1. lanthanum cobalt palladium arsenide (La2CoPd3As4) in P-4m2, tetragonal: ML-r2SCAN meta-GGA formation energy -0.92 eV/atom
2. InGaP2(100) [P-4m2] [zincblende (110)] on top of SrMg2As2(0001) [P-3m1]: ML-r²SCAN+rVV10 with HSE06 band edges valence offset (film less substrate) 0.05 eV
3. amorphous Al42Hf32Zr26 oxynitride with 38% N: ML-r²SCAN+rVV10 (remark: a learned potential made the glass) density 6.29 g/cm³
4. Al0.875Ga0.125As0.5Sb0.5/Al0.0625Ga0.9375As0.25Sb0.75 heterojunction, strained to InP (001): ML-HSE06 + spin-orbit coupling (remark: this method failed a lab check) hole barrier from the first layer into the second -0.65 eV
5. GaAl3N4 in Pm: ML-r2SCAN meta-GGA mean lattice thermal conductivity with one isotope of each element at 300 K by the Boltzmann equation in r2SCAN 148 W/(m K)
6. amorphous Ta69Ti21Ge10 oxide: ML-r²SCAN+rVV10 (remark: a learned potential made the glass) formation energy -2.96 eV/atom
7. NiAl(111) [Pm-3m]/Cu2CdGeSe4(103) [I-42m] interface: ML-r²SCAN+rVV10 with HSE06 band edges (remark: this method failed a lab check) electron barrier 0.13 eV
8. CuFePrNaO5 in P2_1/c, monoclinic: ML-r2SCAN meta-GGA bulk modulus 145 GPa